Surrogate-model predictions for possibly hypothetical materials (not first-principles results):

Crystal & Symmetry & Theory & Ideal PCE at 0.5 μm absorber thickness (direct transitions only) [%] \\
\hline
triclinic Al$_2$Cr$_4$GeO$_{18}$SrTl$_2$ & P$\bar{1}$ & ML-r2SCAN shifted to the HSE06 gap & 9.9 \\